# Values estimated by a neural network for known or invented materials

Within ML-r²SCAN+rVV10 with HSE06 band edges, tetragonal AlGaAs2(100) [zincblende (110)] covered by B2 TbMg(110) (remark: this method failed a lab check; 4f levels left out) is found to have an n-type SBH of 0.70 eV.
Within an ML model of a dielectric-dependent hybrid+SOC, the interface of La0.5Y0.5Al0.5In0.5O3 with CaTi0.25Zr0.75O3, coherently strained to (001)-oriented KNbO3 (remark: this method failed a lab check) is found to have a conduction band offset ΔE_c (positive if lower in La0.5Y0.5Al0.5In0.5O3) of -1.42 eV.
Fm-3m Au(111) on Pnma ThS2(001) was studied in ML-r²SCAN+rVV10 (remark: this method failed a lab check), where its ideal work of separation (W_sep) equals 1.12 J/m^2.
Within ML-r²SCAN, Cu2ZnSiSe2S2 (#42) (at 300 K) is found to have a k_L (no isotope scattering) of 6.1 W/(m·K).
Within ML-r²SCAN, amorphous Ag0.32Te0.58Se0.1 (remark: a learned potential made the glass) is found to have a low-frequency dielectric constant of 32.9.
Al3Sc(111)/NaTaO3(010) (orthorhombic perovskite type) was studied in ML-r²SCAN+rVV10 (remark: this method failed a lab check), where its separation work equals 0.71 J/m^2.
Within ML-r²SCAN, Sr3SiNi4Mo4P7 (#38) is found to have a rigidity modulus of 61 GPa.
BaZrO4 (#141) was studied in ML-r²SCAN, where its electron effective mass equals 1.11 m_0.
Within ML-r²SCAN, the (110) surface of WCrAu2 (Amm2) is found to have a surface energy γ of 1.41 J/m^2.
Within ML-r²SCAN, ZnGa4Ta15 (#123) is found to have a rigidity modulus of 58 GPa.
Within ML-r²SCAN, ZnPdP (#198) is found to have a room-temperature resistivity of 69 μΩ·cm.
LaTa3O9 (#63) was studied in ML-r²SCAN+rVV10, where its bulk modulus B_0 equals 179 GPa.
Pb7Zr3O20 (Cmmm) was studied in ML-HSE, where its static ε_r equals 20.8.
Within ML-r²SCAN+rVV10, H12C15Br2N3 (#119) is found to have a rigidity modulus of 5.6 GPa.
Gd3ZnScS7 (#173) was studied in ML-HSE, where its ion-clamped dielectric constant equals 6.41.
amorphous Ta0.75Si0.19Te0.06O2.375 was studied in ML-r²SCAN+rVV10 (remark: a learned potential made the glass), where its formation energy per atom (E_form) equals -2.91 eV/atom.
Within ML-r²SCAN, a-Al2O3 with an Ir3Ru overlayer (remark: a learned potential made the glass) is found to have an ideal work of separation with unrelaxed surfaces of 1.53 J/m^2.
Within ML-r²SCAN+rVV10, amorphous Fe61Si21Hf9Ge9 oxide (remark: a learned potential made the glass) is found to have a modulus of elasticity in tension of 86 GPa.
Within ML-r²SCAN, Ta2AgGa2 (C2/m) is found to have an estimated band gap of 0.00 eV.
Within ML-r²SCAN with HSE06 band edges, Co on Y's site in CaY2Se4 (Pnma) (remark: further charges may be stable) is found to have a (0/-) defect level above the top of the valence band of 0.68 eV.
Within ML-r²SCAN, Ca7Mn2SnS12 (#26) (at 300 K) is found to have a k_L (no isotope scattering) of 1.09 W/(m·K).
Within ML-r²SCAN, ScLa2F8 (#8) is found to have a ΔH_f of -3.92 eV/atom.
Within ML-r²SCAN, with HSE06's ε∞, SrFeSbO5 (#55) is found to have a static ε_r of 11.5.
Within ML-r²SCAN+rVV10 with HSE06 band edges, P63/mmc Hf(10-10) on C2/m Y2Si2O7(110) (remark: this method failed a lab check) is found to have an n-type SBH of 1.44 eV.
Within ML-r²SCAN, amorphous La0.67Si0.33O1.665 (remark: a learned potential made the glass) is found to have a formation energy per atom (ΔE_f) of -3.47 eV/atom.
Within ML-r²SCAN, the TaSi2–ZnO(0001) interface is found to have an areal energy density of the interface of -0.24 J/m^2.
cubic NaCl(100) on top of orthorhombic PbBi2S4(001), coincidence cell 3 was studied in ML-r²SCAN+rVV10 (remark: this method failed a lab check), where its ideal work of separation (W_sep) equals 0.27 J/m^2.
Within ML-r²SCAN, amorphous Ge0.88Y0.12O1.94 (remark: a learned potential made the glass) is found to have a formation energy per atom (ΔE_f) of -2.26 eV/atom.
Within ML-r²SCAN, RhAu4Ni3 (#139) is found to have an unscreened plasma frequency of 4.55 eV.
Within ML-r²SCAN, Ta7Re3SnOs3W4 (#166) is found to have a ΔH_f of -0.26 eV/atom.
Within ML-r²SCAN, Ca2MgAsN (#11) is found to have an electron effective mass of 0.52 m_0.
Within ML-RPBE, the (10-10) surface of Y6Hf3MnSb3Rh12 (P-6m2) is found to have a nitrogen adsorption energy calculated with the RPBE functional of -0.88 eV.